Neural-network predictions for known or invented materials.

ML-r²SCAN+rVV10 run on Ca4SbSe3 (space group Pm-3m) finished: plasma frequency = 2.42 eV